| crystal | symmetry | functional | electron effective mass [electron masses] |
|---|---|---|---|
| CsAlTe2 | C2/c | ML-r2SCAN+rVV10 | 0.6 |
| C₁₄H₂₆N₄O₁₀ | P-1 | ML-r2SCAN+rVV10 | 10 |